Output of a DFT surrogate for known or invented materials:

V2O2(OH)3 (space group Cm), temperature: 300; ML-DFT-r2SCAN; mean lattice thermal conductivity with one isotope of each element at 300 K by the Boltzmann equation in r2SCAN: 15.0 W/(m K)
Rb3NbTe4 (space group P-43m), at 300 K; ML-r²SCAN+rVV10; isotopically pure lattice thermal conductivity: 0.286 W/(m K)
CaTi2O4 (space group I4122), calculated at 300 K; ML-DFT-r2SCAN; isotopically pure lattice thermal conductivity: 8.6 W/(m K)
Sc4Be9C3N14 (space group P-1); ML-DFT-r2SCAN; mean lattice thermal conductivity with one isotope of each element at 300 K by the Boltzmann equation in r2SCAN: 8.1 W/(m K)
Be2SiO4 (space group Pc); ML-DFT-r2SCAN; mean lattice thermal conductivity with one isotope of each element at 300 K by the Boltzmann equation in r2SCAN: 75 W/(m K)
BiSrSe2Br (space group C2/m), calculated at 300 K; ML-DFT-r2SCAN; isotopically pure lattice thermal conductivity: 0.87 W/(m K)
Ta2FeTeSn2 (space group I-42d), at 300 K; ML-DFT-r2SCAN; isotopically pure lattice thermal conductivity: 11.9 W/(m K)
LiY2CuSe4 (space group P21/c), temperature: 300; ML-r²SCAN+rVV10; mean lattice thermal conductivity with one isotope of each element at 300 K by the Boltzmann equation in r2SCAN: 1.91 W/(m K)
K3VO4 (space group I-42m); ML-DFT-r2SCAN; mean lattice thermal conductivity with one isotope of each element at 300 K by the Boltzmann equation in r2SCAN: 1.40 W/(m K)
AgGaTeS (space group I212121), calculated at 300 K; ML-r²SCAN+rVV10; isotopically pure lattice thermal conductivity: 0.58 W/(m K)
GeSiTe3 (space group R-3), temperature: 300; ML-r²SCAN+rVV10; mean lattice thermal conductivity with one isotope of each element at 300 K by the Boltzmann equation in r2SCAN: 1.43 W/(m K)
Sr4MgTe5 (space group I4), at 300 K; ML-DFT-r2SCAN; isotopically pure lattice thermal conductivity: 2.52 W/(m K)
In(SeH)Se (space group Pna21); ML-r²SCAN+rVV10; mean lattice thermal conductivity with one isotope of each element at 300 K by the Boltzmann equation in r2SCAN: 2.19 W/(m K)
Ti3O3N2 (space group Cm), calculated at 300 K; ML-DFT-r2SCAN; isotopically pure lattice thermal conductivity: 9.0 W/(m K)
CaTiNi6Mo3O18 (space group I41/amd), calculated at 300 K; ML-DFT-r2SCAN; isotopically pure lattice thermal conductivity: 2.87 W/(m K)
Cd2Zn2TeSe3 (space group C2), temperature: 300; ML-r²SCAN+rVV10; mean lattice thermal conductivity with one isotope of each element at 300 K by the Boltzmann equation in r2SCAN: 5.0 W/(m K)
BaSc2BeF10 (space group P1), calculated at 300 K; ML-DFT-r2SCAN; isotopically pure lattice thermal conductivity: 1.44 W/(m K)
Li6RuH8 (space group Fm-3m), temperature: 300; ML-DFT-r2SCAN; mean lattice thermal conductivity with one isotope of each element at 300 K by the Boltzmann equation in r2SCAN: 4.9 W/(m K)
YTa7O19 (space group P1), temperature: 300; ML-DFT-r2SCAN; mean lattice thermal conductivity with one isotope of each element at 300 K by the Boltzmann equation in r2SCAN: 3.6 W/(m K)
dolomite-type MgSn(BO3)2; ML-DFT-r2SCAN; mean lattice thermal conductivity with one isotope of each element at 300 K by the Boltzmann equation in r2SCAN: 16.5 W/(m K)
SrAlSiH (space group P1), calculated at 300 K; ML-DFT-r2SCAN; isotopically pure lattice thermal conductivity: 7.1 W/(m K)
ZrSn4O10 (space group P-1); ML-DFT-r2SCAN; mean lattice thermal conductivity with one isotope of each element at 300 K by the Boltzmann equation in r2SCAN: 23.5 W/(m K)
VOF3 (space group P212121), calculated at 300 K; ML-DFT-r2SCAN; isotopically pure lattice thermal conductivity: 1.44 W/(m K)
BaSrSc4Ga4O14 (space group Cmcm), calculated at 300 K; ML-DFT-r2SCAN; isotopically pure lattice thermal conductivity: 3.9 W/(m K)